# Output of a DFT surrogate for known or invented materials (not calculations)

- Ba3SrO3 (No. 2): ML-DFT (r2SCAN) phonon contribution to the Helmholtz free energy (T = 50 K) 28 meV per atom